Surrogate-model predictions

Crystal & Case & Functional & Pair binding energy at total charge -5 [eV] \\
\hline
Hf0.5Zr0.5O2 in hafnia's polar orthorhombic form, with Hf and Zr in alternate (001) planes & C on the Hf sublattice as a nearest neighbour of one Mn atom in an interstitial position & surrogate HSE06 & 2 \\